Estimated by a model fitted to DFT

Task: estimate the ML-estimated r2SCAN+rVV10 result for cubic Pd(111)/rhombohedral La4Ti3O12(0001) (remark: this method failed a lab check: work of separation).
Answer: separation work 1.3 J/m^2